Ba2FeCrO5 in P-6m2
functional: ML-r2SCAN+U
electron mass (along c): 6.1 m_e

tetragonal Nd2O4Zn in I4/mmm
functional: ML-r2SCAN+U
electron mass (along c): 0.66 m_e

KPtIrCl6 in P312
functional: ML-r2SCAN+U+rVV10
electron mass (along c): 4.6 m_e

tetragonal BN2Rb3 in P42/mnm
functional: ML-r2SCAN
electron mass (along c): 0.46 m_e

Ba(BH4)2 in Pbcn
functional: ML-r2SCAN
electron mass (along c): 1.17 m_e

hexagonal CeCsSe2 in P63/mmc
functional: ML-r2SCAN+rVV10
electron mass (along c): 11.0 m_e

Ca3Al2In4Si6O24 in P-1
functional: ML-r2SCAN
electron mass (along c): 0.45 m_e

orthorhombic BrLaSe in Pnma
functional: ML-r2SCAN+rVV10
electron mass (along c): 0.88 m_e